Predictions of a model fitted to DFT for possibly hypothetical materials (not calculations):

Ag₅Au₁₂Al₂ in Immm, orthorhombic; ML-DFT (r2SCAN); unscreened plasma frequency: 6.19 eV